Output of a DFT surrogate for real and hypothetical materials (not simulated directly).

CrFeRhZn in Cmmm, No. 65 | ML-r²SCAN | largest spin moment within a sphere: 3.01 μB
La3Cu11 in Immm, No. 71 | ML-r²SCAN | sunlight absorbed by an opaque piece: 36.3 %